Compound, Space group, Functional, Remark, Result
Ca4 Ir1 O6, "R-3c, No. 167", ML-DFT-r2SCAN, -, average linear thermal expansion coefficient at 300 K 12.0 10⁻⁶/K
W(110) on SnO2(110) (rutile structure), -, ML-r2SCAN+rVV10 with HSE06 band edges, -, n-type SBH -0.35 eV
SrMnHgF6, P-42m, ML-DFT-r2SCAN, without LO-TO splitting, maximum zone-center phonon frequency (no LO-TO splitting) 418 cm-1
"amorphous niobium tantalum titanium oxide (Ta/(Nb+Ta+Ti) = 0.26, Ti/(Nb+Ta+Ti) = 0.25)", -, ML-r2SCAN+rVV10, a learned potential made the glass, elastic modulus 83 GPa
Mn8 Nb1 W3, "P3m1, No. 156", ML-DFT-r2SCAN, -, bulk modulus B_0 135 GPa
Ca1 Na1 P1 Sr1, "I4mm, No. 107", ML-DFT-r2SCAN, -, Drude plasma frequency 1.58 eV
1L α-In₂Se₃ (tetrahedral In down) in contact with Mo(111), -, ML-r2SCAN+rVV10, -, work per unit area to rigidly separate the interface 4.82 J m⁻²
(111)-oriented Ra2 Sn1 surface, "Fm-3m, No. 225", ML-DFT-r2SCAN, -, IP 2.08 eV